Machine-learning estimates, not calculations

formula  functional  remark  W$_{sep}$ [J/m^2]
Fm-3m PbF2(110) on R-3m SnSb2Te4(0001)  ML-predicted r2SCAN+rVV10  -  0.2
FePt(100) on top of Hf$_3$Te$_2$(001)  ML-predicted r2SCAN+rVV10  -  1.4
Nb(110) on top of rhombohedral Ga$_2$O$_3$(01-12)  ML-predicted r2SCAN+rVV10  this method failed a lab check: work of separation  3
CuZn(110) on BeO(11−20) (wurtzite structure)  ML-predicted r2SCAN+rVV10  this method failed a lab check: a work of adhesion's change between two substrates  0.5
TiAl$_3$(001) on top of Ni$_2$Ge(001)  ML-predicted r2SCAN+rVV10  -  4.3
TiGe$_2$(010) on top of Ru(10-10)  ML-predicted r2SCAN+rVV10  -  4.1
BaTe$_2$(101) on top of Ba$_2$NF(01-12)  ML-predicted r2SCAN+rVV10  -  0.7
C2/c Li3TaO4(001) on Fm-3m LiF(100)  ML-predicted r2SCAN+rVV10  -  0.4
interface between TiN(001) and K-terminated KMgF$_3$(001)  ML-predicted r2SCAN+rVV10  this method failed a lab check: a work of adhesion's change between two substrates  0.3
monoclinic MoO$_2$(100) on top of MoP(0001)  ML-predicted r2SCAN+rVV10  -  3.1
Ir(111) on top of Zr$_9$S$_2$(101)  ML-predicted r2SCAN+rVV10  -  5.2
C2/m Sr2Ru3O10(100) on I41/amd Sn(100)  ML-predicted r2SCAN+rVV10  -  1.7
ScPt(110) on top of Pb$_2$O$_3$(100)  ML-predicted r2SCAN+rVV10  this method failed a lab check: work of separation  2.7
HfIr$_3$(111) on top of ZnAl$_2$O$_4$(111)  ML-predicted r2SCAN+rVV10  this method failed a lab check: work of separation  3.5
ScNi$_2$(111) on top of RbHoSe$_2$(0001)  ML-predicted r2SCAN+rVV10  this method failed a lab check: work of separation  0.4
V$_2$C(110) on top of In(001)  ML-predicted r2SCAN+rVV10  -  3.3